Approximate values from a learned model for real and hypothetical materials (not simulated directly):

At the ML-r²SCAN+rVV10 with HSE06 band edges level, a H interstitial defect (H_i) in tellurium(IV) oxide (TeO2) (space group C2/c) (at the allowed chemical potentials that minimize its formation energy) (remark: further charges may be stable) shows an E_f(q = 0, EF = E_VBM) of 1.87 eV.